Estimated by a model fitted to DFT

compound & symmetry & case & theory & result \\
\hline
monoclinic hafnium dioxide & - & Te$_\text{O}$-N$_\text{i}$ pair & ML-predicted HSE06 & E$_{bind}$ (Te$_\text{O}$ (q = +3) + N$_\text{i}$ (q = +2) -> (Te$_\text{O}$–N$_\text{i}$) (q = +5), positive = bound) 0.16 eV \\
4H-SiC & P63mc & H on C's site next to interstitial Be & ML-estimated HSE06 & E$_{bind}$ (H$_\text{C}$ (q = -1) + Be$_\text{i}$ (q = 0) -> (H$_\text{C}$–Be$_\text{i}$) (q = -1), positive = bound) 2.73 eV \\